Formula & Symmetry & Case & Method & Result \\
\hline
cubic Sn3In4Zn8Zr6Hf12 & No. 216 & - & ML-r²SCAN & C11 189 GPa \\
trigonal BiInSr & No. 156 & - & ML-r2SCAN+rVV10 & effective hole mass for density of states calculations 0.69 m_e \\
orthorhombic Cs2O & No. 62 & T = 300 K & ML-r2SCAN+rVV10 & lattice part of the thermal conductivity along c 0.65 W/m·K \\
orthorhombic ZnHfO5Tc & No. 62 & - & ML-r2SCAN shifted to the HSE06 gap & optical birefringence at 589 nm 0.137 \\